Estimates from a network trained on simulations for real and hypothetical materials (not first-principles results):

[ML-DFT-r2SCAN] Cu₂GeSeS₂ (space group Imm2), (010) face, from the bulk band edges: ionization energy = 4.8 eV
[ML-DFT-HSE06] AgPr₂ZrO₆ (space group P2₁/c), (100) face, from the bulk band edges (remark: 4f levels left out): ionization energy = 5.9 eV
[ML-DFT-HSE06] NiTiTeO₆ (space group P312), (0001) face, from the bulk band edges: ionization energy = 7.9 eV
[ML-DFT-r2SCAN] Mg₂CdO₃ (space group I4̄), (101) face, from the bulk band edges: ionization energy = 5.8 eV
[ML-DFT-HSE06] AgMg₂GaS₄ (space group I4̄2m), (001) face, from the bulk band edges: ionization energy = 7.8 eV
[ML-DFT-HSE06] Ca₂SnPo₃ (space group Immm), (130) face, from the bulk band edges: ionization energy = 4.3 eV
[ML-DFT-r2SCAN] Sr₃Y₂O₆ (space group I4/mmm), (101) face, from the bulk band edges: ionization energy = 4.2 eV
[ML-DFT-HSE06] ZrCoBi (space group F-43m), (110) surface, from the bulk band edges: ionization energy = 4.3 eV
[ML-DFT-HSE06] Pa4Cr3Co9S18 (space group P3m1), (10-11) surface, from the bulk band edges: ionization energy = 5.5 eV
[ML-DFT-r2SCAN] ordered CaSn₀.₅Ge₀.₅N₂ (space group Pmn2₁), (110) face, from the bulk band edges: ionization energy = 3.4 eV
[ML-DFT-HSE06] CdCuF4 (space group I4/mcm), (001) surface, from the bulk band edges: ionization energy = 9.6 eV
[ML-DFT-HSE06] SnGeS₃ (space group P2₁/c), (201̄) face, from the bulk band edges: ionization energy = 5.6 eV
[ML-DFT-r2SCAN] Sm₃SnO₆ (space group R3̄), (0001) face, from the bulk band edges (remark: 4f levels left out): ionization energy = 4.3 eV
[ML-DFT-r2SCAN] FeSb (space group F-43m), (110) surface, from the bulk band edges: ionization energy = 4.9 eV
[ML-DFT-HSE06] Ba₂PN₃ (space group Cmce), (010) face, from the bulk band edges: ionization energy = 2.0 eV
[ML-DFT-HSE06] Gd₂Ti₄O₁₁ (space group C2/c), (100) face, from the bulk band edges: ionization energy = 7.8 eV
[ML-DFT-HSE06] La2Nb2GeO9 (space group C2/m), (010) surface, from the bulk band edges: ionization energy = 6.1 eV
[ML-DFT-r2SCAN] SrSn₂O₅ (space group C2/c), (100) face, from the bulk band edges: ionization energy = 6.4 eV
[ML-DFT-r2SCAN] LaMg₂ZnP₃ (space group P6₃/mmc), (101̄0) face, from the bulk band edges: ionization energy = 4.4 eV
[ML-DFT-HSE06] Sr3CdGa6As8 (space group P2), (100) surface, from the bulk band edges: ionization energy = 3.9 eV
[ML-r2SCAN+rVV10] Sr2SiTe2Mn2 (space group P21/m), (001) surface, from the bulk band edges: ionization energy = 4.0 eV
[ML-DFT-HSE06] Pt₃(AsO₄)₂ (space group P1̄), (001) face, from the bulk band edges: ionization energy = 6.4 eV
[ML-DFT-HSE06] NaZnNiF₆ (space group C2/c), (011) face, from the bulk band edges: ionization energy = 9.6 eV
[ML-DFT-r2SCAN] Zn₄SbAsN₆ (space group P1), (010) face, from the bulk band edges: ionization energy = 5.5 eV
[ML-DFT-HSE06] La₂SiO₅ (space group P2₁/c), (010) face, from the bulk band edges: ionization energy = 7.0 eV
[ML-DFT-r2SCAN] AlNbO4 (space group Pbcn), (001) surface, from the bulk band edges: ionization energy = 8.1 eV
[ML-DFT-r2SCAN] RuOsP₈ (space group P3̄1c), (101̄1) face, from the bulk band edges: ionization energy = 5.1 eV
[ML-DFT-HSE06] SrOsTeO₆ (space group P312), (202̄1) face, from the bulk band edges: ionization energy = 5.9 eV
[ML-DFT-HSE06] ordered Ge₀.₂₅Si₀.₇₅ (space group C2/m), (101̄) face, from the bulk band edges: ionization energy = 5.2 eV
[ML-DFT-HSE06] Mg₃Si₂O₆ (space group I4/mmm), (101) face, from the bulk band edges: ionization energy = 5.2 eV
[ML-r2SCAN+rVV10] K₂NiAs₂ (space group Cmcm), (110) face, from the bulk band edges: ionization energy = 1.9 eV
[ML-DFT-HSE06] Ga₃ZrO₆ (space group P2₁/c), (010) face, from the bulk band edges: ionization energy = 7.2 eV